Estimates, from a fitted model

For each compound: ML-estimated band gap [eV]; ML-estimated atomic volume [Å³/atom]; ML-estimated Debye temperature [kelvins]
Ba$_2$AlC$_7$: 2.7 18.46 264
B$_{11.9}$Al$_{0.1}$O: 2.4 7.47 1259
Tl$_2$BiSi$_2$S$_7$: 1.9 25.3 187
K$_{0.9}$Na$_{2.1}$BP$_2$: 2.3 25.1 266
As$_3$Cs$_4$SbSe$_7$: 1.6 35.0 127
ZnSb$_2$: 0.62 29.6 233
CsSbSe6: 1.6 31.6 139
PbBi$_{0.27}$Sb$_{1.73}$Te$_4$: 0.23 32.3 164
KNd$_{0.06}$Sm$_{0.94}$Se$_2$: 2.9 29.9 227
Ba3Sn0.39Bi2.61Se8: 0.8 30.7 182
Sr3In2(PO4)4: 4.4 12.93 423
ZnTe$_{0.11}$Se$_{0.89}$: 2.4 23.2 269
LiGa$_{0.9}$Al$_{0.1}$O$_2$: 5.6 10.79 554
Cd$_{0.67}$Hg$_{0.33}$Se: 0.9 28.2 166
Ag2CoSe2: 0.54 19.07 177
AgLu0.2Ga0.8O2: 2.6 12.97 332